Machine-learning estimates, not calculations

Formula & Functional & Remark & W$_{sep}$ [J/m^2] \\
\hline
Im-3m V(100) on R-3m CuRhO2(10-14) & surrogate r²SCAN+rVV10 & this method failed a lab check: work of separation & 5.49 \\
cubic Ni(110) on a cubic V$_{3}$Si(100) substrate & surrogate r²SCAN+rVV10 & - & 4.98 \\
monoclinic CaGa$_{4}$O$_{7}$(100) on a tetragonal InPS$_{4}$(100) substrate & surrogate r²SCAN+rVV10 & - & 0.94 \\
tetragonal WSi$_{2}$(001) on a tetragonal HfO$_{2}$(101) substrate & surrogate r²SCAN+rVV10 & this method failed a lab check: work of separation & 1.82 \\